Neural-network predictions for possibly hypothetical materials.

Formula; Space group; Case; Theory; Remark; Result
Tl2UF8; I4/mmm; (101) surface; ML-r²SCAN; -; VBM depth below vacuum 7.69 eV
Sn3S4; I-43d; -; ML-r2SCAN, quasi-harmonic to first order; -; average linear CTE at 300 K (r2SCAN) 18.5 ×10⁻⁶ K⁻¹
SrZrO3/PbTiO3 heterojunction grown on LaAl0.75Sc0.25O3(001); -; -; an ML model of a dielectric-dependent hybrid+SOC; this method failed a lab check; conduction band offset (PbTiO3 relative to SrZrO3) -1.86 eV
Zr in Ti at 750 K; -; -; ML-r²SCAN; -; intergranular segregation free energy -0.16 eV
C2H8Mn2N2Se2; Pbca; -; ML-HSE; -; estimated bandgap energy 3.79 eV
ScIn2N3; Immm; -; ML-r²SCAN; -; K0 189 GPa
Ag (001) coating on B2O3 (01−11); -; -; ML-r2SCAN+rVV10; this method failed a lab check; work of separation 0.33 J m⁻²
InxAl1−xAs (x = 0.5625)/Al0.3125Ga0.6875As0.75Sb0.25 heterojunction grown on InP(001); -; -; ML-HSE06+SOC; this method failed a lab check; valence band offset (In0.5625Al0.4375As relative to Al0.3125Ga0.6875As0.75Sb0.25) -0.40 eV
K2Zn2Cu2Se9S; Ccce; -; ML-r2SCAN+rVV10; -; isotopically pure average lattice thermal conductivity at 300 K (r2SCAN, BTE) 0.61 W/m-K
Sr on ZnO(0001); -; -; ML-r2SCAN with HSE06 band edges; this method failed a lab check; φBn -0.49 eV
AlSb/AlxGa1−xSb (x = 0.25) heterojunction grown on GaSb(001); -; -; ML-HSE06+SOC; this method failed a lab check; conduction band offset (Al0.25Ga0.75Sb relative to AlSb) -0.24 eV
Cs2Li2NpSe4; C2/m; (20-1) surface; ML-r2SCAN+rVV10; -; VBM depth below vacuum 3.29 eV
SrSnxTi1−xO3 (x = 0.25)/SrSnO3 heterojunction grown on KTaO3(001); -; -; an ML model of a dielectric-dependent hybrid+SOC; this method failed a lab check; conduction band offset (SrSnO3 relative to SrSn0.25Ti0.75O3) 0.08 eV
Sc2AsSe; R-3m; -; ML-DFT-LDA; -; K0 98 GPa
Yb3SnS; Pm-3m; -; ML-r²SCAN; -; shear modulus 41.4 GPa
KNaZrSe3; C2/c; -; ML-r2SCAN+rVV10; without LO-TO splitting; highest Γ-point phonon frequency 276 cm-1
Al2V9Ga4Si3O24; Amm2; -; ML-r2SCAN+U; -; K0 181 GPa
AuIn2/BP (110); -; -; ML-r2SCAN with HSE06 band edges; this method failed a lab check; φBn 1.36 eV
HfAl4C4; P-6m2; -; ML-r²SCAN; -; resistivity ρ at 300 K 74 uOhm cm
Li3InSbP; P1; -; ML-r²SCAN; -; average linear thermal expansion coefficient at 300 K 21.4 ×10⁻⁶ K⁻¹
Nb4GaSb2; I4/mcm; -; ML-r²SCAN; -; resistivity ρ at 300 K 66 uOhm cm
GaAs1−xPx (x = 0.375)/InxAl1−xAs (x = 0.0625) heterojunction grown on Ge(110); -; -; ML-HSE06+SOC; this method failed a lab check; conduction band offset (In0.0625Al0.9375As relative to GaAs0.625P0.375) -0.03 eV
La3Ag8Zn3; C2/m; -; ML-r²SCAN; -; plasma frequency 3.46 eV
C6H5AgO2S; P2_12_12_1; -; ML-HSE; -; estimated bandgap energy 3.72 eV